amorphous Ta90Nb10 oxide; an ML model of a learned potential; volumetric mass density 5.98 g/cc
CsBeScSe3 in Cmcm, orthorhombic; ML-hybrid DFT (HSE06); high-frequency dielectric constant 5.21
NbHgF6 in P-1, (011) surface, from the bulk band edges; ML-r2SCAN+U; valence band maximum below the vacuum level 8.46 eV
amorphous Y57As40Ti3 oxide; an ML model of a learned potential; volumetric mass density 4.65 g/cc
Bi2Ru2O7 (111) (Fd-3m)/Ag3PS4 (010) (Pmn21); ML-r2SCAN+rVV10 (remark: this method failed a lab check); work of interfacial separation 0.84 J/m^2
amorphous W0.42Ti0.38C0.2 (density 2.550 g/cm³); ML-r2SCAN+rVV10 (remark: a learned potential made the glass); formation energy 0.11 eV per atom
amorphous Al51Zr27Pb15Ta7 oxide; ML-r2SCAN+rVV10 (remark: a learned potential made the glass); volumetric mass density 5.26 g/cc
Na4ZnTeO6 in C2; ML-hybrid DFT (HSE06); predicted electronic band gap 4.06 eV
BaMg3Ge2 in Pmc21; ML-DFT (r2SCAN); bulk elastic modulus 45.0 GPa
ZrS (001) (P4/nmm)/TiPtGe (100) (F-43m); ML-r2SCAN+rVV10 (remark: this method failed a lab check); work of interfacial separation 1.49 J/m^2
Sr2Si in Pnma, orthorhombic, lithium interstitial (Li_i); ML-hybrid DFT (HSE06) (remark: further charges may be stable); donor level (+/0) above E_v 0.81 eV
AsS2 in C2/m, monoclinic; ML-r2SCAN and r2SCAN+rVV10; high-frequency dielectric constant 11.7
FeRhPtTe in F-43m, cubic; ML-DFT (r2SCAN); predicted electronic band gap 0.00 eV
Ga2Se2S in R-3m, rhombohedral, selenium vacancy (V_Se), in the growth that favours it most; ML-r2SCAN+rVV10 with HSE06 band edges (remark: further charges may be stable); midgap formation energy 1.05 eV
Nb6FeSn in Pm-3, cubic, (312) facet; ML-DFT (r2SCAN); surface formation energy 2.22 J/m^2
BiSc15W16N48 in R3; ML-hybrid DFT (HSE06); predicted electronic band gap 1.80 eV
(Ba,Pb)O_x-inserted amorphous SiO2/HfO2 (inserted cations: 75% Ba, 25% Pb); ML-DFT (r2SCAN) (remark: a learned potential made the glass; this method failed a lab check; the HfO2 is largely crystalline); threshold voltage shift -1.317 V
Y3Ti7Nb14Mo7Au2 in Pmmm; ML-DFT (r2SCAN); predicted electronic band gap 0.00 eV
Ni3Ge2Si in Pmmn, orthorhombic, (010) facet; ML-DFT (r2SCAN); work function 4.80 eV
PbPTe3 in R-3, rhombohedral, (0001) facet; ML-r2SCAN+rVV10; valence band maximum below the vacuum level 5.32 eV
monoclinic InNbO4, ytterbium dopant on an indium site (Yb_In), in the growth that favours it most; ML-r2SCAN with HSE06 band edges (remark: further charges may be stable); midgap formation energy 0.20 eV
TiAl (110) (P4/mmm) deposited on BaZrO3 (100) (Pm-3m); ML-r2SCAN+rVV10 with HSE06 band edges (remark: this method failed a lab check); n-type Schottky barrier height 0.83 eV
Li8Al2S7 in P-1, (001) surface; ML-DFT (r2SCAN); valence band maximum below the vacuum level 5.55 eV
TiPd2F8 in C2/m, monoclinic; ML-hybrid DFT (HSE06); high-frequency dielectric constant 2.98